The (1 1 0) facet of YNi$_{2}$In (space group No. 225) was studied in ML-RPBE, where its adsorption energy of N by RPBE equals -1.0 eV. Within ML-r2SCAN, the (10-11) facet of ZrVAlN (space group No. 186) is found to have a surface energy of 1.9 J/m². Within ML-GW (G0W0 from HSE06), HgZn$_{2}$Te$_{3}$ (space group No. 9) is found to have a predicted band gap of 1.7 eV. Within ML-r2SCAN, Ag$_{4}$Sn$_{3}$Pt$_{12}$Au$_{5}$ (space group No. 123) is found to have a plasma frequency of 4.8 eV.